Surrogate-model predictions

face-centered cubic Pt (110) on a tetragonal SnO (001) substrate by estimated r2SCAN+rVV10 (remark: this method failed a lab check: work of separation) => separation work 2.4 J m-2
orthorhombic Y$_4$C$_5$ (100) on a hexagonal NiAs (10$\bar{1}$1) substrate by estimated r2SCAN+rVV10 => separation work 2.2 J m-2
cubic Sc$_3$InN (110) on a cubic Cu$_3$NbS$_4$ (110) substrate by estimated r2SCAN+rVV10 (remark: this method failed a lab check: work of separation) => separation work 1.9 J m-2
orthorhombic Cu$_3$Sn (021) on an orthorhombic GeS (100) substrate by estimated r2SCAN+rVV10 (remark: this method failed a lab check: work of separation) => separation work 0.8 J m-2
Pm-3m PdCu3(110) on P6/mmm BaAg5(11-21) by estimated r2SCAN+rVV10 => separation work 2.5 J m-2
orthorhombic BaAg$_2$ (011) on a rhombohedral RbDyS$_2$ (10$\bar{1}$4) substrate by estimated r2SCAN+rVV10 (remark: this method failed a lab check: work of separation) => separation work 0.9 J m-2
Fm-3m Cu(110) on P63/mmc Sr(0001) by estimated r2SCAN+rVV10 => separation work 2.2 J m-2
I4/mmm CaO2(001) on P4/nmm LaSF(001) by estimated r2SCAN+rVV10 => separation work 0.4 J m-2
cubic Mg$_2$Sn (110) on an orthorhombic HfGeTe$_4$ (010) substrate by estimated r2SCAN+rVV10 => separation work 0.5 J m-2
Pnma CsPbBr3(010) on F-43m AlAs(100) by estimated r2SCAN+rVV10 => separation work 0.9 J m-2
tetragonal TaP (001) on a hexagonal Ho (10$\bar{1}$0) substrate by estimated r2SCAN+rVV10 => separation work 3.9 J m-2
P-6m2 WC(11-20) on I-42d CuGaSe2(103) by estimated r2SCAN+rVV10 (remark: this method failed a lab check: work of separation) => separation work 2.4 J m-2
P6/mmm YSi2(10-11) on I-42d MgGeP2(110) by estimated r2SCAN+rVV10 (remark: this method failed a lab check: work of separation) => separation work 1.2 J m-2
Tl (0001)/Pd-ended delafossite-structured PdCoO$_2$ (0001) by estimated r2SCAN+rVV10 (remark: this method has passed no lab check, and failed one on pairs that react) => ideal work of separation (W$_{sep}$) 2.9 J m-2
CrB-type NiB (010) on a cubic Ca$_3$SnO (100) substrate by estimated r2SCAN+rVV10 (remark: this method failed a lab check: work of separation) => separation work 1.2 J m-2
CsCl-type PrMg (100) on a CuAu-I-type MnPt (001) substrate by estimated r2SCAN+rVV10 => separation work 3.3 J m-2
P-6m2 LiPd(0001) on Fd-3m LaRu2(111) by estimated r2SCAN+rVV10 => separation work 2.8 J m-2
Pbcn W2C(101) on R-3m PtTe(0001) by estimated r2SCAN+rVV10 => separation work 2.3 J m-2
cubic Si (110) on a cubic KMgF$_3$ (110) substrate by estimated r2SCAN+rVV10 => separation work 0.9 J m-2
I41md NbP(101) on Pm-3m BaSnO3(110) by estimated r2SCAN+rVV10 (remark: this method failed a lab check: work of separation) => separation work 2.6 J m-2
CrB-type NiB (010) on a tetragonal ZnGa$_2$Te$_4$ (001) substrate by estimated r2SCAN+rVV10 (remark: this method failed a lab check: work of separation) => separation work 1.3 J m-2
fcc Cu (111) on a hexagonal Ru$_2$B$_3$ (10$\bar{1}$0) substrate by estimated r2SCAN+rVV10 => separation work 3.6 J m-2
I4/mcm Co2B(101) on Fm-3m YPo(100) by estimated r2SCAN+rVV10 => separation work 2.3 J m-2
P63/mmc Ti2InN(0001) on Fm-3m Co2FeAl(111) by estimated r2SCAN+rVV10 => separation work 5 J m-2